Estimates from a network trained on simulations for possibly hypothetical materials (not simulated directly):

According to ML-r2SCAN meta-GGA, LaCo2B2 (space group Fddd, No. 70) has a stiffness coefficient c44 of 67.9 GPa.
According to ML-r²SCAN with HSE06 band edges, a Zr_Y center in Ca4Y6O13 (space group I-43m, No. 217) (at the chemical potential limit most favorable to the defect) (remark: further charges may be stable) has a formation energy E_f of the defect with charge +1 for a Fermi level at the top of the valence band of -4.01 eV.
According to ML-r²SCAN+rVV10 with HSE06 band edges, SrZrN2(10-14) [R-3m] contacted by IrO2(101) [P42/mnm] (remark: this method failed a lab check) has an EF − Ev at the interface of 0.70 eV.
According to ML-r2SCAN meta-GGA, a neutral Al vacancy in AlRhZn (space group Imma) has a vacancy-induced change in total magnetic moment of 0.000 Bohr magnetons.